ML estimates.

| Formula | Space group | Case | Functional | Result |
|---|---|---|---|---|
| Ba4Ir3NbO12 | R-3m | at 300 K | ML-r²SCAN | lattice thermal conductivity κ_pure of isotopically pure material 4.6 W/(m·K) |
| ordered Mg0.5Zn0.5Se | Pmn2_1, orthorhombic | calculated at 300 K | ML-r²SCAN+rVV10 | lattice thermal conductivity κ_pure of isotopically pure material 13.1 W/(m·K) |
| Bi2TeO6 | P21/c | at 300 K | ML-r²SCAN | lattice thermal conductivity κ_pure of isotopically pure material 3.12 W/(m·K) |
| silver gallium oxide (AgGaO2) | Ima2, orthorhombic | - | ML-r²SCAN | isotopically pure average lattice thermal conductivity at 300 K (r2SCAN, BTE) 2.03 W/(m·K) |